Neural-network predictions for possibly hypothetical materials.

ML-r²SCAN predicts that Bi<sub>2</sub>PdCu intermetallic in P4/mmm, tetragonal has an enthalpy of formation of 0.0 eV per atom. ML-r2SCAN+U predicts that K<sub>3</sub>Gd<sub>3</sub>CdCu<sub>9</sub>O<sub>12</sub> in P-1, triclinic has an enthalpy of formation of -1.7 eV per atom. ML-r²SCAN gives Nb<sub>3</sub>Co<sub>7</sub>Mo<sub>14</sub>As<sub>21</sub>P in P3m1, trigonal an enthalpy of formation of -0.4 eV per atom. ML-r²SCAN gives Sc<sub>5</sub>Ni<sub>2</sub>Au intermetallic in I4/mcm, tetragonal an enthalpy of formation of -0.5 eV per atom.